Values estimated by a neural network for materials that may not exist (not calculations).

[ML-r2SCAN with hybrid band edges] a-Dy0.7Ba0.3O1.16N0.13/GaN gate stack (remark: a learned potential made the glass; this method failed a lab check; 4f levels left out): electron barrier height = 1.09 eV
[ML-hybrid DFT (HSE06)] Gd3GaO6 (space group R-3, #148), (11-20) face, from the bulk band edges: VBM depth below vacuum = 5.33 eV